These calculated values have been blurred a little, so none is exact.

The approximate HSE06 migration energy barrier E_m parallel to the (0 0 1) plane for Ta migration by the interstitial mechanism in La2O3 (P-3m1, hexagonal, charge +5) is about 1.6 eV.
The approximate HSE06 prediction for the migration energy barrier E_m parallel to the (0 0 1) plane of H migration by the interstitial mechanism in LaAlO3 (R-3c, rhombohedral, charge -1) is about 0.3 eV.
For the migration energy barrier E_m parallel to the (0 0 1) plane of P hopping between interstitial positions in WSe2 (P63/mmc, bulk 2H, neutral, unpaired electrons: 1), approximate r2SCAN yields 2.0 eV.
Question: For Au hopping between interstitial positions in SiC (P63mc, 4H, +1 charge state), what is the migration energy barrier E_m parallel to the (0 0 1) plane in approximate HSE06? Answer: 0.5 eV.
Our approximate r2SCAN estimate of the E_mig for 3D diffusion for Ga migration by the vacancy mechanism in Si (Fd-3m, diamond-cubic, on Si's site, paired with a vacancy of Si, charge 0, unpaired electrons: 1) is 1.22 eV.
[approximate HSE06] The E_mig for 3D diffusion for V(Zn)-mediated Na(Zn) diffusion in ZnSe (F-43m, zinc-blende, -3 charge state) (remark: The guest and the vacancy have formal charges of one sign, so they may repel, and be kept together only by the definition; In r2SCAN a form with the empty site further from the guest, or the host further rearranged, lies up to 0.2 eV below the lowest compact form; The r2SCAN search in 128 sites also met a path whose top is at only about 1.0 eV) is 0.81 eV.
With exchange and correlation described by approximate r2SCAN, the E_mig for 3D diffusion for Ga migration by the vacancy mechanism in Y2O3 (Ia-3, bixbyite, on Y's site, paired with a vacancy of Y, charge -3) is about 3.09 eV.
Within approximate HSE06, the E_mig for 3D diffusion for He hopping between interstitial positions in Ge (Fd-3m, diamond-cubic, neutral) comes to about 0.23 eV.
The entry for Br migration by the interstitial mechanism in Al2O3 (C2/m, θ-phase, charge -1) (remark: In r2SCAN a form with the displaced host atom further from the guest, or the host further rearranged, lies up to 0.5 eV below the lowest compact form) records the approximate HSE06 energy barrier for migration along [0 1 0] as about 1.3 eV.
The E_mig for 3D diffusion obtained with approximate HSE06 for V(In)-mediated Hf(In) diffusion in In2O3 (Ia-3, bixbyite, -2 charge state) is 3.1 eV.
In the approximate r2SCAN description of V(Sn)-mediated La(Sn) diffusion in SnO2 (P42/mnm, rutile, -5 charge state) (remark: The guest and the vacancy have formal charges of one sign, so they may repel, and be kept together only by the definition), the energy barrier for migration along [0 0 1] is 3.66 eV.
Our approximate HSE06 estimate of the E_mig for 3D diffusion for B migration by the interstitial mechanism in Y3Al5O12 (Ia-3d, garnet, charge +3) is about 1.40 eV.
